At the ML-r2SCAN level, Y8RuAg2 (C2/m) shows a fraction of incident sunlight absorbed by an opaque specimen of 45 %.